Compound	Symmetry	Case	Method	E_vac − E_VBM [eV]
As3Ge2IrO12	P2_1/c	(1 0 0) facet, from the bulk band edges	ML-r2SCAN+rVV10	6.40
C15H15NO8	P-1	(0 1 -1) facet, from the bulk band edges	ML-HSE06 hybrid DFT	6.33
F3Lu2O8VZr2	P-4m2	(1 1 2) facet, from the bulk band edges	ML-r2SCAN meta-GGA	7.45
F6NbSc	Fm-3m	(1 1 1) facet, from the bulk band edges	ML-HSE06 hybrid DFT	5.55